Neural-network predictions for materials that may not exist (not calculations).

compound	symmetry	functional	ΘD [K]
KFeB3As	I4/mmm, #139	ML-r2SCAN	462
MgCuCl4	C2/c	ML-r²SCAN+rVV10	238
Ca12Co6Si6Au13	C2/m	ML-r2SCAN	251
Zn2In2P2SeS	P-1, #2	ML-r²SCAN+rVV10	294
Al5Zn7Fe7	I41/a, #88	ML-r2SCAN	385
Mg2F2Si3	C2/m, #12	ML-r2SCAN	475
La2Fe7Ge	I-4	ML-r2SCAN	274
BaPd11Ag	C2/m	ML-r2SCAN	250
CaLa2Cu6	P6/mmm	ML-r2SCAN	199
C3Ag9SCl	P21/m, #11	ML-r²SCAN+rVV10	200
Y6SnP2Te3	C2/m	ML-r²SCAN+rVV10	312
Sr2PdOsO6	I4/mmm, #139	ML-r2SCAN	380
C2H10N2O6F2Zn2	P1, #1	ML-r²SCAN+rVV10	359
La2Cu4ZnAl3	P-4m2, #115	ML-r2SCAN	250
Y2Ir3PtGe4	P-4m2, #115	ML-r2SCAN	272
RbAgBr2	P6, #168	ML-r²SCAN+rVV10	125